Values estimated by a neural network for known or invented materials:

## KCo4(PO4)3 (#93)
ML-DFT (r2SCAN) results
pressure coefficient of the band gap dE_g/dP: -9 meV/GPa

## aluminum silver gallium telluride (Al2AgGaTe4) (#121)
ML-r²SCAN+rVV10 results
pressure coefficient of the band gap dE_g/dP: 17 meV/GPa

## SbCa2O4 (#88)
ML-DFT (r2SCAN) results
pressure coefficient of the band gap dE_g/dP: -10 meV/GPa

## LiGaCl4 (lithium tetrachlorogallate) (#19)
ML-r²SCAN+rVV10 results
pressure coefficient of the band gap dE_g/dP: -26 meV/GPa

## thallium yttrium telluride (TlYTe2) (#31)
ML-DFT (r2SCAN) results
pressure coefficient of the band gap dE_g/dP: -145 meV/GPa

## Pd(AsF6)2 (#2)
ML-r²SCAN+rVV10 results
pressure coefficient of the band gap dE_g/dP: -18 meV/GPa

## barium indium vanadium oxide (Ba2InVO6) (#225)
ML-DFT (r2SCAN) results
pressure coefficient of the band gap dE_g/dP: 15 meV/GPa

## Ba2Cu3CaMg2Si4O16 (#6)
ML-DFT (r2SCAN) results
pressure coefficient of the band gap dE_g/dP: 4 meV/GPa

## LaAgSeS (#14)
ML-DFT (r2SCAN) results
pressure coefficient of the band gap dE_g/dP: -9 meV/GPa

## Hg3SbO4(BO3) (#33)
ML-DFT (r2SCAN) results
pressure coefficient of the band gap dE_g/dP: 10 meV/GPa

## KNiAsO4 (#148)
ML-r²SCAN+U results
pressure coefficient of the band gap dE_g/dP: 36 meV/GPa

## AsO2 (Pnma)
ML-r²SCAN+rVV10 results
pressure coefficient of the band gap dE_g/dP: 30 meV/GPa

## La2Sn2O7 (lanthanum stannate) (#74)
ML-DFT (r2SCAN) results
pressure coefficient of the band gap dE_g/dP: 46 meV/GPa

## cesium rubidium calcium fluoride (CsRbCaF4) (#11)
ML-DFT (r2SCAN) results
pressure coefficient of the band gap dE_g/dP: 141 meV/GPa

## BiCd2O2(PO4) (#36)
ML-DFT (r2SCAN) results
pressure coefficient of the band gap dE_g/dP: 22 meV/GPa

## MnSbAsO4 (P42/mbc)
ML-r²SCAN+U results
pressure coefficient of the band gap dE_g/dP: -20 meV/GPa

## barium magnesium nitride (Ba2MgN2) (#72)
ML-r²SCAN+rVV10 results
pressure coefficient of the band gap dE_g/dP: -27 meV/GPa

## Ba2HfZrAs4O16 (#74)
ML-r²SCAN+U results
pressure coefficient of the band gap dE_g/dP: 45 meV/GPa

## zinc manganese oxide (Zn2MnO3) (#9)
ML-r²SCAN+U results
pressure coefficient of the band gap dE_g/dP: 4 meV/GPa

## BiInSe3 (Pnma)
ML-r²SCAN+rVV10 results
pressure coefficient of the band gap dE_g/dP: -48 meV/GPa

## strontium scandium rhodium sulfide (SrScRhS4) (#2)
ML-DFT (r2SCAN) results
pressure coefficient of the band gap dE_g/dP: -8 meV/GPa

## (H3O)LiSO4 (#33)
ML-DFT (r2SCAN) results
pressure coefficient of the band gap dE_g/dP: 94 meV/GPa

## BeO2 (beryllium peroxide) (#71)
ML-DFT (r2SCAN) results
pressure coefficient of the band gap dE_g/dP: 6 meV/GPa

## Sn6PbS2Br10 (#72)
ML-r²SCAN+rVV10 results
pressure coefficient of the band gap dE_g/dP: -78 meV/GPa

## Y2Cu4Re2O13 (R3)
ML-r²SCAN+U results
pressure coefficient of the band gap dE_g/dP: 0 meV/GPa

## manganese tungsten oxide (Mn2W3O8) (#2)
ML-r²SCAN+U results
pressure coefficient of the band gap dE_g/dP: -11 meV/GPa

## lithium beryllium gallium hydride (Li3BeGa2H11) (#119)
ML-DFT (r2SCAN) results
pressure coefficient of the band gap dE_g/dP: -57 meV/GPa

## chromium palladium fluoride (CrPdF4) (#14)
ML-DFT (r2SCAN) results
pressure coefficient of the band gap dE_g/dP: -17 meV/GPa

## copper rhenium oxide (Cu2Re3O8) (#186)
ML-r²SCAN+U results
pressure coefficient of the band gap dE_g/dP: 0 meV/GPa

## YCO3 (Pnma)
ML-DFT (r2SCAN) results
pressure coefficient of the band gap dE_g/dP: 3 meV/GPa

## TaTiSbRhO8 (#14)
ML-r²SCAN+U results
pressure coefficient of the band gap dE_g/dP: 3 meV/GPa

## C12H6O4S2 (#14)
ML-r²SCAN+rVV10 results
pressure coefficient of the band gap dE_g/dP: -126 meV/GPa